# Approximate values from a learned model for possibly hypothetical materials (not calculations)

[ML-DFT-r2SCAN] intermetallic MnLi (P6₃/mmc): rms Fermi velocity = 3.40 ×10⁵ m/s
[ML-DFT-r2SCAN] barium zinc carbide (BaZn₆C₂) (P4/mmm): rms Fermi velocity = 8.7 ×10⁵ m/s
[ML-DFT-r2SCAN] intermetallic Hf₃ZnCo₃Cu (I4̄m2): rms Fermi velocity = 3.06 ×10⁵ m/s
[ML-DFT-r2SCAN] intermetallic Sc₄NiMn₃ (P4/mmm): rms Fermi velocity = 3.24 ×10⁵ m/s
[ML-DFT-r2SCAN] Y6Au2Ag (Immm): rms Fermi velocity = 1.72 ×10⁵ m/s
[ML-r2SCAN+U] copper platinum chromium oxide (CuPt₂CrO₆) (Cmmm): rms Fermi velocity = 2.07 ×10⁵ m/s
[ML-DFT-r2SCAN] As3 Ir4 Mg2 P1 (P4̄m2): rms Fermi velocity = 4.89 ×10⁵ m/s
[ML-DFT-r2SCAN] Ga1 Pt4 S1 Sc2 (P4/mmm): rms Fermi velocity = 5.43 ×10⁵ m/s